Rough figures, taken from calculations and perturbed at random.

Applied to P on Si's site next to Ti on Si's site in beta-Si3N4 (P63/m), approximate r²SCAN gives the transition level above valence band (0/-2) as 3.4 eV.
In the case of the Ca_Hf–In_Hf center in monoclinic HfO2 (remark: the host may rearrange around Ca_Hf–In_Hf(0); the host may rearrange around Ca_Hf–In_Hf(-1)), the transition level above valence band (0/-1) from approximate HSE06 is about 1.06 eV.
Approximate HSE06 | Al on Zr's site next to Sc on Zr's site in monoclinic ZrO2 (P21/c) (remark: the host may rearrange around Al_Zr–Sc_Zr(0)) | transition level above valence band (0/-2) | about 1.01 eV
Using approximate PBE0, we find that the transition level above valence band (0/-2) for the Al_Si–Si_N center in beta-Si3N4 (P6_3/m, No. 176) is 4.1 eV.
With exchange and correlation described by approximate r²SCAN, the transition level above valence band (+2/+1) for the V_Al–V_O center in α-Al2O3 (remark: the host may rearrange around v_Al–v_O(+2)) is about 0.06 eV.
The table lists the approximate HSE06 transition level above valence band (+2/+1) for the La_Hf–Li_i center in monoclinic HfO2 as 0.63 eV.
The approximate HSE06 value of the transition level above valence band (+1/-1) for the Na_Zn–V_O center in zincite (ZnO) is about 1.7 eV.
